Surrogate-model predictions

With surrogate r2SCAN+rVV10, we obtain for cubic PdAs₂(100)/tetragonal AlInAs₂(100) [zincblende (110)] (remark: this method failed a lab check: work of separation) a work of separation of 1.25 J/m².
Calculations on Pnma Ir3Si4(100) on Fd-3m LaRh2(100) with surrogate r2SCAN+rVV10 yield a work of separation of 3.84 J/m².
Calculations on the Ag(001)/Y₂Si₂O₇(111) (thortveitite structure) interface with surrogate r2SCAN+rVV10 (remark: this method failed a lab check: a work of adhesion's change between two substrates) yield a work of separation of 0.67 J/m².
Calculations on cubic Nb₃Ge(111)/trigonal TiSe₂(0001) with surrogate r2SCAN+rVV10 yield a work of separation of 2.2 J/m².
With surrogate r2SCAN+rVV10, we obtain for Pnma SrNbO3(100) on Pm-3m NbO(100) a work of separation of 2.43 J/m².
Calculations on tetragonal WSi₂(001)/tetragonal Cu₂HgGeS₄(110) with surrogate r2SCAN+rVV10 (remark: this method failed a lab check: work of separation) yield a work of separation of 1.67 J/m².
Calculations on cubic NbO(100)/tetragonal ZrS(001) with surrogate r2SCAN+rVV10 yield a work of separation of 1.63 J/m².
Calculations on cubic LuRh₂(111)/tetragonal V₅Si₃(110) with surrogate r2SCAN+rVV10 yield a work of separation of 5.06 J/m².
Calculations on cubic HfIr₃(100)/hexagonal WSe₂(0001) with surrogate r2SCAN+rVV10 (remark: this method failed a lab check: work of separation) yield a work of separation of 1.63 J/m².
Calculations on cubic CuI(110)/tetragonal ZnSnAs₂(101) with surrogate r2SCAN+rVV10 yield a work of separation of 0.46 J/m².
With surrogate r2SCAN+rVV10, we obtain for tetragonal MoSi₂(101)/rhombohedral RbTmO₂(0001) (remark: this method failed a lab check: work of separation) a work of separation of 0.41 J/m².
Calculations on cubic HfMo₂(100)/cubic LaSe(100) with surrogate r2SCAN+rVV10 yield a work of separation of 2.03 J/m².